{"formula": "silicon strontium oxynitride glass (Si0.69Sr0.31O0.898N0.528)", "xc": "ML-DFT (r2SCAN)", "remark": "a learned potential made the glass", "static dielectric constant": 9.0}
{"formula": "As0.41S0.39Sb0.2 glass", "xc": "ML-DFT (r2SCAN)", "remark": "a learned potential made the glass", "static dielectric constant": 16.0}
{"formula": "Si0.52Al0.32B0.16O1.76 glass", "xc": "ML-DFT (r2SCAN)", "remark": "a learned potential made the glass", "static dielectric constant": 4.66}
{"formula": "Si0.68H0.21Mo0.06B0.05 glass (density 1.809 g/cm³)", "xc": "ML-DFT (r2SCAN)", "remark": "a learned potential made the glass", "static dielectric constant": 12.5}